# Approximate values from a learned model for real and hypothetical materials

| Formula | Space group | Method | Imaginary part of the interband dielectric function at 5 eV |
|---|---|---|---|
| Sc₂Pt₂Al₃Ge | Cm, No. 8 | ML-r2SCAN | 9.7 |
| Zr₁₂NbAl₃Pb₂C₆ | P6̄m2, No. 187 | ML-r2SCAN | 10.3 |
| La4Bi2TaS | P-3m1 | ML-r2SCAN+rVV10 | 8.39 |
| Ba₃Ti₂In₅P₁₅ | R3̄m, No. 166 | ML-r2SCAN | 11.2 |
| Ca₃Cu₄Sn₄ | Immm, No. 71 | ML-r2SCAN | 6.29 |
| SrCu4Ga4 | I4/m | ML-r2SCAN | 5.80 |
| La₇Pd₂Ga₂ | Cmmm, No. 65 | ML-r2SCAN | 6.40 |
| Mn3B6P2Ir4Os6 | Cm | ML-r2SCAN | 11.4 |
| Ti₅Nb₆V | Cmmm, No. 65 | ML-r2SCAN | 12.1 |
| Ba₂Cu₃Ga₅ | P4̄m2, No. 115 | ML-r2SCAN | 5.97 |
| Sr2Ga2Bi | P4/mbm | ML-r2SCAN | 5.28 |
| Y₆NiP₂S₃ | C2/m, No. 12 | ML-r2SCAN | 6.86 |
| Zr₉Sc₄Ta₃Pt₄ | P2/m, No. 10 | ML-r2SCAN | 9.8 |
| Sr2Pd2Ga | P321 | ML-r2SCAN | 4.00 |
| Cu₃Mg | Pm3̄m, No. 221 | ML-r2SCAN | 5.16 |
| Zr5FeRh4 | P4/mmm | ML-r2SCAN | 12.9 |
| SrCu₄Ga | Cmmm, No. 65 | ML-r2SCAN | 5.13 |
| Ca2PdIn2 | C2/m | ML-r2SCAN | 4.46 |
| La₃GdAu₂ | C2/m, No. 12 | ML-r2SCAN | 5.94 |
| SrFe₂Zn₂Sc₂ | R3̄m, No. 166 | ML-r2SCAN | 4.74 |
| LuCoIn5 | P4/mmm | ML-r2SCAN | 6.36 |
| Mn₄AgMg | Cmmm, No. 65 | ML-r2SCAN | 5.75 |
| ScCa₃Au₂ | Pmc2₁, No. 26 | ML-r2SCAN | 5.24 |
| Zr₃TiZn₂ | P4/mmm, No. 123 | ML-r2SCAN | 7.22 |